Ca₂PbCr₂O₈·2H₂O (P1̄, #2) was studied in ML-r2SCAN, where its ΔEf equals -1.99 eV per atom.